Rough figures, taken from calculations and perturbed at random.

The value we adopt for the approximate r2SCAN+rVV10 with HSE06 band edges conduction band offset of the top layer with respect to the bottom layer of Bi2Te2Se on GaTe is about -1.3 eV.
The value we adopt for the approximate r2SCAN+rVV10 with HSE06 band edges conduction band offset of the top layer with respect to the bottom layer of Mo0.5W0.5S2 on GeI2 is about -0.18 eV.
Q: What is the approximate r2SCAN+rVV10 with HSE06 band edges conduction band offset of the top layer with respect to the bottom layer for MoSi2N4/GeI2 bilayer? A: 0.10 eV.
The table lists the approximate r2SCAN+rVV10 with HSE06 band edges conduction band offset of the top layer with respect to the bottom layer for WTe2/PtS2 bilayer as 0.24 eV.
Checked the approximate r2SCAN+rVV10 with HSE06 band edges conduction band offset of the top layer with respect to the bottom layer for GaS/WTeS bilayer and got about 0.90 eV.
Approximate r2SCAN+rVV10 with HSE06 band edges | CaI2/MoSe2 bilayer | conduction band offset of the top layer with respect to the bottom layer | 1.2 eV
The predicted conduction band offset of the top layer with respect to the bottom layer for GaSe on MoSeS, using approximate r2SCAN+rVV10 with HSE06 band edges, is 1.17 eV.
In the case of PtS2/MoO3 bilayer (remark: unreliable, as it has next to no gap), the conduction band offset of the top layer with respect to the bottom layer from approximate r2SCAN+rVV10 with HSE06 band edges is about 1.91 eV.
Within the approximate r2SCAN+rVV10 with HSE06 band edges approximation, the conduction band offset of the top layer with respect to the bottom layer for ZrNBr/In2Se3-oct bilayer takes the value 1.37 eV.
Next is BiOI/W0.5Mo0.5Se2 bilayer, where approximate r2SCAN+rVV10 with HSE06 band edges puts the conduction band offset of the top layer with respect to the bottom layer at -0.94 eV.
For reference, the approximate r2SCAN+rVV10 with HSE06 band edges conduction band offset of the top layer with respect to the bottom layer for GaSe on Bi2Te3 is 1.79 eV.
In the case of In2Se3-oct on Sb2Te2Se (remark: unreliable, as it has next to no gap), the conduction band offset of the top layer with respect to the bottom layer from approximate r2SCAN+rVV10 with HSE06 band edges is 0.01 eV.
For reference, the approximate r2SCAN+rVV10 with HSE06 band edges conduction band offset of the top layer with respect to the bottom layer for LaOBr/GaS bilayer is about 1.1 eV.
Approximate r2SCAN+rVV10 with HSE06 band edges | MoS2 on GaSe | conduction band offset of the top layer with respect to the bottom layer | -0.52 eV
